According to ML-r2SCAN+U, LiMg7GeV15O32 (Cm) has a hole effective mass m_h* of 12.5 m₀.
According to ML-r2SCAN, Ca3V2O8 (Fddd) has a hole effective mass m_h* of 4.4 m₀.
At the ML-r2SCAN+rVV10 level, monoclinic magnesium gallium chloride (MgGa2Cl8) (#15) shows a hole effective mass m_h* of 7.9 m₀.
According to ML-r2SCAN, NaBiCr2O8 (I-4m2) has a hole effective mass m_h* of 2.32 m₀.
At the ML-r2SCAN+rVV10 level, orthorhombic Ba3Sr2Mg2Pb3Cl20 (#24) shows a hole effective mass m_h* of 4.5 m₀.
At the ML-r2SCAN level, Sc2YPuO8 (Cmmm) shows a hole effective mass m_h* of 2.09 m₀.
At the ML-r2SCAN+rVV10, averaged at 300 K level, orthorhombic lanthanum indium selenide (LaInSe3) (#60) shows an average effective mass of holes of 0.74 m₀.
According to ML-r2SCAN+U, monoclinic platinum scandium oxide (PtSc4O8) (#15) has a hole effective mass m_h* of 2.86 m₀.
At the ML-r2SCAN level, tetragonal YBi2Te4I (#123) shows a hole effective mass m_h* of 0.40 m₀.
According to ML-r2SCAN, orthorhombic AgBa5AlN3F5 (#25) has a hole effective mass m_h* of 1.39 m₀.
According to ML-r2SCAN+rVV10, monoclinic cadmium tin fluoride (CdSnF4) (#5) has a hole effective mass m_h* of 2.12 m₀.
At the ML-r2SCAN level, BaSrZn7F18 (P-1) shows a hole effective mass m_h* of 7.9 m₀.
According to ML-r2SCAN, tetragonal gadolinium zirconium tungsten oxide (Gd2ZrWO8) (#82) has a hole effective mass m_h* of 3.6 m₀.
At the ML-r2SCAN+rVV10 level, triclinic B24H20Cd2Cl2N12O2 (#2) shows a hole effective mass m_h* of 6.8 m₀.
According to ML-r2SCAN, CsGd(SeO4)2 (R-3) has a hole effective mass m_h* of 11.9 m₀.
According to ML-r2SCAN+rVV10, tetragonal Cs2Ca2AsP (#99) has a hole effective mass m_h* of 2.23 m₀.
According to ML-r2SCAN+rVV10, monoclinic Ca2MgSbN (#11) has a hole effective mass m_h* of 0.318 m₀.
At the ML-r2SCAN+U level, Ni2GdAlO5 (Pnma) shows a hole effective mass m_h* of 2.90 m₀.
According to ML-r2SCAN, tetragonal Os2InBSe4 (#82) has a hole effective mass m_h* of 0.97 m₀.
At the ML-r2SCAN level, Mg2Al2O5 (Imma) shows a hole effective mass m_h* of 2.04 m₀.
According to ML-r2SCAN, tetragonal NaRhGeO4 (#91) has a hole effective mass m_h* of 6.6 m₀.
According to ML-r2SCAN, K3PdIn3O8 (R-3m) has a hole effective mass m_h* of 2.61 m₀.
At the ML-r2SCAN+rVV10 level, triclinic Sr3Te3Se4S2 (#1) shows a hole effective mass m_h* of 0.51 m₀.
According to ML-r2SCAN+U, orthorhombic copper palladium platinum oxide (Cu2PdPtO4) (#64) has a hole effective mass m_h* of 1.65 m₀.
At the ML-r2SCAN level, orthorhombic Gd(SO4)F (gadolinium fluoride sulfate) (#62) shows a hole effective mass m_h* of 6.1 m₀.
At the ML-r2SCAN+U+rVV10 level, monoclinic GeMg7Ni2O10 (#12) shows an average effective mass of holes of 2.74 m₀.
At the ML-r2SCAN level, rhombohedral rubidium lithium aluminum fluoride (Rb2LiAlF6) (#166) shows a hole effective mass m_h* of 11.6 m₀.
According to ML-r2SCAN, monoclinic AgAsSF4 (#14) has a hole effective mass m_h* of 4.0 m₀.
According to ML-r2SCAN, rhombohedral AgP3Se6 (#146) has a hole effective mass m_h* of 1.38 m₀.
According to ML-r2SCAN, monoclinic Ba2O(SO4) (#12) has a hole effective mass m_h* of 2.83 m₀.
According to ML-r2SCAN+rVV10, monoclinic Sr6U3Ag3Bi4S25 (#12) has a hole effective mass m_h* of 2.96 m₀.
At the ML-r2SCAN, without spin-orbit coupling, averaged at 300 K, over all directions level, Ca2Mg6GeP6 (R-3) shows an average effective mass of holes of 1.21 m₀.